Estimated by a model fitted to DFT

{"formula": "alpha-quartz SiO2", "sg": "P3221", "case": "Na on Si's site next to interstitial Li", "xc": "ML-predicted HSE06", "binding energy (positive if bound) for E_F at the VBM [eV]": -0.22}
{"formula": "monoclinic InGaZnO₄ (IGZO)", "sg": "P2/m, No. 10", "case": "La–Te complex (La_Ga–Te_O), chemically ordered alloy", "xc": "surrogate HSE06", "remark": "shallow levels aren't counted", "transition level (+2/0) above E_v [eV]": 1.36}
{"formula": "MgO (magnesium oxide)", "case": "C–F complex (C_Mg–F_O)", "xc": "ML-estimated HSE06", "binding energy (positive if bound) for C_Mg⁺² + F_O⁺¹ → (C_Mg-F_O)⁺³ [eV]": 0.07}
{"formula": "GaP (gallium phosphide)", "case": "Se–Ga complex (Se_P–Gaᵢ)", "xc": "ML-HSE06", "remark": "shallow levels aren't counted", "transition level (+2/0) above E_v [eV]": 1.56}
{"formula": "3C-silicon carbide", "case": "V_Si-mediated Nb_Si diffusion, q=0", "xc": "ML-predicted r²SCAN", "migration barrier [eV]": 4.83}
{"formula": "bixbyite yttrium oxide", "case": "diffusion of interstitial vanadium, q=+5", "xc": "surrogate r²SCAN", "migration barrier [eV]": 2.06}
{"formula": "β-silicon nitride", "case": "Sr–Ti complex (Sr_Si–Ti_Si)", "xc": "estimated HSE06", "binding energy (positive if bound) for neutral pair from neutral constituents [eV]": 0.68}
{"formula": "α-alumina", "sg": "R-3c, No. 167", "case": "C–Fe complex (C_O–Fe_Al)", "xc": "surrogate HSE06", "remark": "shallow levels aren't counted", "triple acceptor level (−2/−3) above E_v [eV]": 5.89}
{"formula": "β-gallium oxide", "sg": "C2/m, No. 12", "case": "Li–Y complex (Li_Ga–Y_Ga)", "xc": "surrogate HSE06", "binding energy (positive if bound) for Li_Ga⁻² + Y_Ga⁰ → (Li_Ga-Y_Ga)⁻² [eV]": 0.2}
{"formula": "ZnO (zinc oxide)", "case": "Fe–Si complex (Fe_Zn–Si_Zn)", "xc": "surrogate HSE06", "binding energy (positive if bound) for Fe_Zn⁺¹ + Si_Zn⁺² → (Fe_Zn-Si_Zn)⁺³ [eV]": -0.9}
{"formula": "TiO2", "sg": "I41/amd", "case": "Cr migration by the interstitial mechanism, anatase, charge +1", "xc": "ML-predicted r²SCAN", "migration barrier [eV]": 0.81}
{"formula": "AlAs (aluminum arsenide)", "case": "S–vacancy complex (S_As–V_Al)", "xc": "estimated HSE06", "binding energy (positive if bound) for S_As⁺¹ + V_Al⁻¹ → (S_As-V_Al)⁰ [eV]": 1.08}
{"formula": "TiN (titanium nitride)", "case": "V_N-mediated Lu_N diffusion", "xc": "ML-estimated r²SCAN", "migration barrier [eV]": 3.75}
{"formula": "tetragonal rutile tin dioxide", "case": "defect pair of a Na-for-Sn substitution and interstitial vanadium", "xc": "ML-HSE06", "binding energy (positive if bound) for Na_Sn⁻² + vanadiumᵢ⁺³ → (Na_Sn-vanadiumᵢ)⁺¹ [eV]": 4.09}
{"formula": "zinc-blende InP", "sg": "F-43m", "case": "Mo on In's site next to interstitial N", "xc": "surrogate HSE06", "binding energy (positive if bound) for Mo_In⁺¹ + Nᵢ⁰ → (Mo_In-Nᵢ)⁺¹ [eV]": 1.02}
{"formula": "h-boron nitride", "sg": "P6₃/mmc, No. 194", "case": "Ge–N complex (Ge_B–N_B)", "xc": "ML-HSE06", "binding energy (positive if bound) for Ge_B⁰ + N_B⁰ → (Ge_B-N_B)⁰ [eV]": 0.99}